Values estimated by a neural network for known or invented materials

ML-DFT-r2SCAN run on rhombohedral Cd1 Cs1 H3 (R3̄m, rhombohedral), at 300 K finished: frequency below which heat is carried (50%) = 32.3 cm-1
ML-DFT-r2SCAN run on tetragonal Mn1 O1 Sb1 Sm1 (P4/nmm, tetragonal), at 300 K finished: frequency below which heat is carried (50%) = 54.2 cm-1
ML-r2SCAN+U run on triclinic Fe2 O5 Zr1 (P1, triclinic), at 300 K finished: frequency below which heat is carried (50%) = 61.6 cm-1
ML-r2SCAN+rVV10 run on orthorhombic ordered LiSn₀.₅Si₀.₅Te₂ (Fmm2, orthorhombic), at 300 K finished: frequency below which heat is carried (50%) = 30.2 cm-1
ML-r2SCAN+rVV10 run on orthorhombic Ba1 Sc2 Te4 (Pnma, orthorhombic), at 300 K finished: frequency below which heat is carried (50%) = 38.3 cm-1
ML-DFT-r2SCAN run on monoclinic La2 O6 Rb3 Y1 (C2/m, monoclinic), at 300 K finished: frequency below which heat is carried (50%) = 58.5 cm-1
ML-DFT-r2SCAN run on Gd4HfSi2PbO13 (P-1), at 300 K finished: frequency below which heat is carried (50%) = 43.4 cm-1
ML-r2SCAN+rVV10 run on cubic As1 Ra1 Rb1 (F4̄3m, cubic), at 300 K finished: frequency below which heat is carried (50%) = 26.6 cm-1
ML-r2SCAN+U run on Nd(ZnO)2(PO4)2 (Fdd2), at 300 K finished: frequency below which heat is carried (50%) = 42.7 cm-1
ML-DFT-r2SCAN run on triclinic NaPO₃ (sodium metaphosphate) (P1̄, triclinic), at 300 K finished: frequency below which heat is carried (50%) = 59.6 cm-1
ML-DFT-r2SCAN run on tetragonal Bi2 Dy1 F1 O4 (P4/mmm, tetragonal), at 300 K finished: frequency below which heat is carried (50%) = 57.9 cm-1
ML-DFT-r2SCAN run on rhombohedral Ca3 Na1 O6 Ru1 (R3̄c, rhombohedral), at 300 K finished: frequency below which heat is carried (50%) = 79.0 cm-1
ML-DFT-r2SCAN run on tetragonal Mn1 Sb1 Se1 Sm1 (P4/nmm, tetragonal), at 300 K finished: frequency below which heat is carried (50%) = 49.1 cm-1
ML-r2SCAN+U run on monoclinic Ca2 Co1 Np1 O6 (P2₁/c, monoclinic), at 300 K finished: frequency below which heat is carried (50%) = 59.7 cm-1
ML-r2SCAN+rVV10 run on C12H8N4O9 (P-1), at 300 K finished: frequency below which heat is carried (50%) = 47.3 cm-1
ML-DFT-r2SCAN run on Ge2TaO4 (P-1), at 300 K finished: frequency below which heat is carried (50%) = 40.4 cm-1